ML estimates for possibly hypothetical materials (not simulated directly)

Crystal, Space group, System, Theory, γ_surf [J/m2]
In2Co4MnSc(11-20) surface, R-3m, -, ML-r2SCAN, 1.63
Ag3SbSe4(001) surface, I-42m, -, ML-r2SCAN, 0.23
Fe9V3Al2Ti3(001) surface, P4mm, -, ML-r2SCAN, 2.41
Ti5CaRa2Ba2O15(102) surface, Amm2, -, ML-r2SCAN, 1.09
CaGeAl4(010) surface, Cmcm, -, ML-r2SCAN, 0.79
MgZr2F10, C2/c, (311) surface, ML-r2SCAN, 0.47
PdCu2Bi, Fm-3m, (211) surface, ML-r2SCAN, 0.61
Mg7AgRb2(100) surface, P4mm, -, ML-r2SCAN, 0.45
Al4Y12Si6As4P(001) surface, C2/m, -, ML-r2SCAN, 1.04
AlAgSc4P4(121) surface, P4/m, -, ML-r2SCAN, 0.98
Sn2CoMg2(100) surface, P2_1/m, -, ML-r2SCAN, 0.69
Be8Zn3HgSe12(001) surface, Cm, -, ML-r2SCAN, 0.54